Estimated by a model fitted to DFT

| Formula | Symmetry | Case | Method | Remark | Transition level for +1/0 relative to the VBM [eV] |
|---|---|---|---|---|---|
| rhombohedral LaAlO3 | R-3c | complex of a single Ti atom replacing La and substitutional Ga on the Al site at nearest-neighbour separation | ML-estimated HSE06 | shallow levels aren't counted | 3.2 |